Rough figures, taken from calculations and perturbed at random

Formula  Symmetry  System  Method  Remark  Result
monoclinic HfO2  -  Sn_Hf-V_Hf pair  approximate HSE06  the host may rearrange around Sn_Hf–v_Hf(-2); Sn_Hf–v_Hf can rearrange into a lower defect; the host may rearrange around v_Hf(-2)  association energy for Sn_Hf(0) + v_Hf(-2) → Sn_Hf–v_Hf(-2) 0.55 eV
4H-SiC  P63mc  nearest-neighbour configuration of the V_C defect and Cl at a site normally held by C  approximate HSE06  Cl_C–v_C(+5) may not be converged  binding energy (positive if they attract) (Fermi level at the valence band's top) -2.05 eV
Hf0.5Zr0.5O2 in hafnia's polar orthorhombic form, with Hf and Zr in alternate (001) planes  -  nearest-neighbour configuration of La at a site normally held by Hf and substitutional W on the Hf site  approximate HSE06  -  binding energy (positive if they attract) (La_Hf(-1) + W_Hf(+1) → La_Hf–W_Hf(0)) 0.34 eV
zinc-blende GaAs  -  silicon replacing a gallium atom beside a B_Ga substitution  approximate HSE06  -  binding energy for all-neutral constituents -0.03 eV